Machine-learning estimates, not calculations

- zinc blende gallium arsenide (space group F-43m), calcium substituting for gallium neighboring an interstitial vanadium atom: ML-HSE06 binding energy Eb (neutral pair from neutral constituents, positive means attraction) 1.7 eV
- c-BN, nearest-neighbour configuration of interstitial Mn and the Si_B substitutional defect: ML-predicted HSE06 energy released by the reaction Si_B(0) + Mn_i(-1) → Si_B–Mn_i(-1) 1.82 eV
- wurtzite AlN (space group P63mc), hydrogen interstitial beside an As_N substitution: ML-predicted HSE06 energy gain upon As_N(+1) + H_i(+1) → As_N–H_i(+2) -0.18 eV
- low quartz (SiO2), nearest-neighbour pair of a single Cu interstitial and an extra Cu atom between lattice sites: ML-estimated HSE06 (remark: shallow levels aren't counted) location of ε(0/-2) above the valence band edge 7.12 eV
- CaF2 (space group Fm-3m), Co interstitial paired with interstitial H: ML-estimated HSE06 energy lowering upon pairing, Co_i(0) + H_i(-1) → Co_i–H_i(-1) 0.32 eV
- crystalline InGaZnO4, with Ga and Zn ordered in rows, Li on the Zn site beside B at a Zn site: ML-estimated HSE06 binding energy (positive if they attract) (B_Zn(+1) + Li_Zn(-1) → B_Zn–Li_Zn(0)) 0.53 eV
- bulk 2H-WSe2, substitutional B on the W sublattice next to Ti in place of one W atom: ML-HSE06 binding energy (positive if they attract) (B_W(-1) + Ti_W(0) → B_W–Ti_W(-1)) 0.38 eV
- bixbyite In2O3, Mo_In-S_O complex: surrogate HSE06 (remark: shallow levels aren't counted) ε(+2/+1) referenced to the valence band edge 2.11 eV
- MgO (space group Fm-3m), Li on Mg's site next to O on Mg's site: estimated HSE06 binding energy in the neutral charge state 3.37 eV
- tetragonal ZrO2, Pt in interstitial configuration, q = +2: ML-estimated r2SCAN migration energy 2.24 eV
- 4H-SiC (space group P63mc), O interstitial and the Ga_C substitutional defect side by side: estimated HSE06 binding energy with the Fermi level at the valence band's top 1.27 eV
- wurtzite GaN, substitutional P on the Ga site directly beside a single Se atom replacing N: surrogate HSE06 (remark: shallow levels aren't counted) ε(+3/+1) referenced to the valence band edge 1.96 eV
- polar orthorhombic HfO2, Si on the O sublattice and Li occupying one Hf site on neighbouring sites: estimated HSE06 binding energy for all-neutral constituents 7.72 eV
- HfZrO4 (space group Pc), O_i defect as a nearest neighbour of a single Li interstitial, an ordered alloy: ML-HSE06 binding energy of the neutral pair 2.86 eV
- zinc blende SiGe, vanadium at the Ge position next to Mg at the Si position, an ordered alloy: estimated DFT-HSE06 (remark: shallow levels aren't counted) acceptor ionization energy (0/-1) 0.12 eV
- diamond cubic Si (space group Fd-3m), interstitial Si beside P at a Si site: ML-HSE06 binding energy (positive if they attract) (Fermi level at the valence band's top) -0.72 eV
- hexagonal La2O3, Al at a site normally held by La immediately neighbouring S at a site normally held by O: ML-HSE06 (remark: shallow levels aren't counted) ε(+8/+6) above the valence band maximum 0.47 eV
- diamond, Co_C substitutional defect paired with F on the C sublattice at nearest-neighbour distance: ML-HSE06 energy gain upon Co_C(-1) + F_C(-1) → Co_C–F_C(-2) 4.61 eV
- germanium, Bi on Ge's site next to a vacancy of Ge: estimated HSE06 (remark: shallow levels aren't counted) ε(0/-1) referenced to the valence band edge 0.18 eV
- Si2N2O, Ru interstitial [+2], orthorhombic: surrogate r2SCAN migration barrier 0.78 eV
- zinc-blende AlAs, extra K atom between lattice sites as a nearest neighbour of the C_As substitutional defect: ML-estimated HSE06 E_B (neutral) 2.54 eV
- α-Al2O3, Cd on Al's site next to a vacancy of Al: surrogate HSE06 fixed-charge binding energy for Cd_Al(-1) + v_Al(+1) → Cd_Al–v_Al(0) 0.89 eV
- LiTaO3 (space group R3c), vanadium migration by the interstitial mechanism, rhombohedral, charge +2: ML-predicted r²SCAN migration barrier 2.2 eV
- β-Si3N4, As_Si substitution next to magnesium replacing a silicon atom: ML-estimated HSE06 association energy for As_Si(-1) + Mg_Si(-2) → As_Si–Mg_Si(-3) -0.7 eV
- 2H-WS2, Mn on W's site next to O on S's site: ML-estimated HSE06 (remark: shallow levels aren't counted) transition level for +1/0 relative to the VBM 0.3 eV
- ZnTe (space group F-43m), diffusing Pt interstitials with charge +2, zinc-blende: surrogate r2SCAN hopping barrier for long-range diffusion 0.64 eV
- β-Ga2O3, Mn_Ga-Mo_Ga complex: ML-predicted HSE06 binding energy of the complex formed via Mn_Ga(+1) + Mo_Ga(+2) → Mn_Ga–Mo_Ga(+3) -0.27 eV
- BeO, substitutional Br on the O sublattice diffusing with a O vacancy, q = +3, wurtzite: surrogate r2SCAN energy barrier for diffusion (excluding formation) 3.09 eV
- ZnO (space group P63mc), vacancy-assisted N on O sites (with V_O) [-1], wurtzite: ML-estimated r2SCAN migration barrier 2.71 eV
- TaN (space group P-6m2), substitutional Cr on the N sublattice diffusing with a N vacancy, WC-type: ML-r2SCAN rate-limiting migration barrier 4.51 eV